Surrogate-model predictions

When orthorhombic ScGe(111) on a tetragonal NbP(001) substrate is calculated with ML-estimated r²SCAN+rVV10, the W_sep is 3.33 J m⁻².
We ran ML-estimated r²SCAN+rVV10 on cubic ZrMo2(100) on a hexagonal Sr(0001) substrate and found that its W_sep is 2.06 J m⁻².
When orthorhombic ScSi(001) on a β-Mg2V2O7(001) substrate is calculated with ML-estimated r²SCAN+rVV10 (remark: this method failed a lab check: work of separation), the W_sep is 1.46 J m⁻².
We ran ML-estimated r²SCAN+rVV10 on P63mc BeO(10-10) on R-3m RbLuO2(0001) and found that its W_sep is 0.35 J m⁻².
We ran ML-estimated r²SCAN+rVV10 on hexagonal NiAs(10-10) on a palmierite-type Ba3P2O8(0001) substrate (remark: this method failed a lab check: work of separation) and found that its W_sep is 0.36 J m⁻².
We ran ML-estimated r²SCAN+rVV10 on C15 HfMo2(100) on an emplectite BiCuS2(001) substrate (remark: this method failed a lab check: work of separation) and found that its W_sep is 3.58 J m⁻².
When orthorhombic W2C(111) on a triclinic Ca2V2O7(100) substrate is calculated with ML-estimated r²SCAN+rVV10 (remark: this method failed a lab check: work of separation), the W_sep is 2.24 J m⁻².
When hexagonal GaN(10-10) on an orthorhombic KCuO2(110) substrate is calculated with ML-estimated r²SCAN+rVV10, the W_sep is 1.04 J m⁻².
When C15 NdPt2(110) on a tetragonal BaWO4(001) substrate is calculated with ML-estimated r²SCAN+rVV10 (remark: this method failed a lab check: work of separation), the W_sep is 1.02 J m⁻².
We ran ML-estimated r²SCAN+rVV10 on tetragonal InGaSb2(100) [zincblende (110)] on a tetragonal BaSrTi2O6(100) [perovskite (110)] substrate and found that its W_sep is 0.78 J m⁻².
We ran ML-estimated r²SCAN+rVV10 on rock-salt ThSe(100) on a hexagonal Be(0001) substrate and found that its W_sep is 1.93 J m⁻².
We ran ML-estimated r²SCAN+rVV10 on Fm-3m LaSe(100) on Im-3m Ta(110) and found that its W_sep is 2.01 J m⁻².